# Approximate values from a learned model for real and hypothetical materials (not calculations)

* amorphous Mg55Sc45 oxynitride with 33% N: an ML model of a learned potential volumetric mass density 3.45 g/cm³
* bcc Ta, isolated Co impurity: ML-DFT (r2SCAN) heat of solution with respect to the pure elemental solute 0.29 eV
* Ge0.46B0.28Al0.15Ca0.11O1.675 glass: ML-r2SCAN+rVV10 (remark: a learned potential made the glass) formation energy per atom -2.29 eV per atom
* monoclinic Zn3CaO4 (Cm, #8): ML-r2SCAN+rVV10 estimated VBM–CBM gap 1.78 eV
* lapieite (NiCuSbS3), tellurium at the sulfur position: ML-hybrid DFT (HSE06) (remark: further charges may be stable) charge-state transition level (+1/0) referenced to the VBM 0.07 eV
* Ti0.24Ga0.07Te0.69 glass: ML-r2SCAN+rVV10 (remark: a learned potential made the glass) volumetric mass density 5.27 g/cm³
* Pt (001)/rock salt-type TaN (001): ML-r2SCAN+rVV10 (remark: this method failed a lab check) interfacial cleavage energy 4.29 J/m2
* monoclinic MnMgSiO5 (C2/c, #15), neutral vacant oxygen site, O-rich: ML-DFT (r2SCAN) E_f 2.45 eV
* interface of Al0.9375In0.0625N with Ga0.875Al0.125N (substrate: In0.0625Al0.9375N(10−10)): ML-HSE06 with spin–orbit coupling (remark: this method failed a lab check) valence band offset ΔE_v (positive if lower in Al0.125Ga0.875N) -0.64 eV
* Pt3Pb/Si (001) interface, with Sb segregated at the interface: ML-r2SCAN with HSE06 band edges (remark: this method failed a lab check) n-type SBH 0.54 eV
* CoRe2O8·4H2O (P-1): ML-r2SCAN+U+rVV10 electron effective mass m* 8.1 m₀
* In0.48W0.21Sn0.19Zn0.12O1.85 glass: ML-r2SCAN with HSE06's shift (remark: a learned potential made the glass; this method failed a lab check) estimated E_g (Tauc) 3.31 eV
* orthorhombic Nb6Zr10Th3Si4C15 (Pmn2_1, #31): ML-DFT (r2SCAN) G 126 GPa
* monoclinic BiSc4SbTe2 (P2/m, #10): ML-r2SCAN+rVV10 G 40.2 GPa
* Ba2OTe (001) [P4/nmm]/MgS (100) [Fm-3m] heterojunction: ML-r2SCAN+rVV10 with HSE06 band edges valence band offset ΔE_v (positive if lower in MgS) 0.88 eV
* CaPtO3 (110) [Cmcm] grown on Au (100) [Fm-3m]: ML-r2SCAN+rVV10 (remark: this method failed a lab check) work of separation (WoS) 1.80 J/m2